Estimates for ideal, clean interfaces

| Formula | Method | Remark | Work per unit area to separate the interface into two free surfaces [J m-2] |
|---|---|---|---|
| LiGa (111) (Fd3̄m) on a SrMg₂As₂ (0001) (P3̄m1) substrate | estimated r²SCAN+rVV10 | this method failed a lab check: work of separation | 1.27 |
| Hf₅Ge₃ (101̄0) (P6₃/mcm) on an Ac (100) (Fm3̄m) substrate | estimated r²SCAN+rVV10 | - | 2.4 |
| Zr₂Ni (110) (I4/mcm) on a HfB₁₂ (111) (Fm3̄m) substrate | estimated r²SCAN+rVV10 | - | 6.94 |
| P6/mmm MgB2(10-11) on Pm-3m KMgH3(110) | estimated r²SCAN+rVV10 | this method failed a lab check: work of separation | 1.42 |